A machine-learned model estimated all of the following values to approximate the stated functional; they are not calculations or measurements. Some random noise has been added.

We consider corundum-type Al2O3(0001) coated with Sn(100), with B at an areal density of 11.1 nm^-2 at the boundary (remark: this method failed a lab check: a work of adhesion's change between two substrates), for which the ML-predicted r2SCAN+rVV10 relaxed film-substrate work of separation is about 1.3 J/m2.
Question: For the V(110)/bixbyite-type Y2O3(110) interface after the addition of 11.4 Si atoms per square nanometre (remark: this method failed a lab check: a work of adhesion's change between two substrates), what is the interfacial work of separation (both surfaces relaxed, impurity retained by the one that binds it more strongly) in ML-predicted r2SCAN+rVV10? Answer: 1.5 J/m².
With ML-predicted r2SCAN+rVV10, the work of separation for an overlayer of V(110) on X1 oxyorthosilicate-type La2SiO5(-101) with F at 1/3 monolayer coverage at the buried interface (remark: this method failed a lab check: a work of adhesion's change between two substrates) is 1.3 J/m2.
[ML-predicted r2SCAN] The relaxed interfacial work of separation for an interface holding 11.3 Cl atoms per square nanometre between CuAu(101) and ZnF2(110) (rutile structure) (remark: not checked against measurements) is about 0.1 J/m2.
The value we adopt for the ML-predicted r2SCAN+rVV10 interfacial work of separation (both surfaces relaxed, impurity retained by the one that binds it more strongly) of the Co(0001)/La2SiO5(100) (X1 oxyorthosilicate structure) stack with 5.7 atoms of F per square nanometre between the layers (remark: this method failed a lab check: a work of adhesion's change between two substrates) is 0.7 J/m2.
The ML-predicted r2SCAN number for the relaxed work of adhesion of YF3(001) (β-YF3 structure) coated with Ru(0001), with 6.9e14 S atoms per square centimetre at the boundary (remark: not checked against measurements) is about 0.28 J/m2.
Based on ML-predicted r2SCAN, the relaxed work of adhesion for the interface between Sn(100) and VN(001) (rock salt structure) containing 8.0 atoms of O per square nanometre (remark: not checked against measurements) is estimated at about 1.0 J/m2.
